Estimates for ideal, clean interfaces

| formula | method | remark | work of separation [J/m²] |
|---|---|---|---|
| Fm-3m Rb2Se (111) on top of R-3m Ba3V2O8 (0001) | ML-predicted r²SCAN+rVV10 | - | 0.79 |
| Pm-3m HoTl(110) on R-3m RbLaS2(10-14) | ML-predicted r²SCAN+rVV10 | this method failed a lab check: work of separation | 0.82 |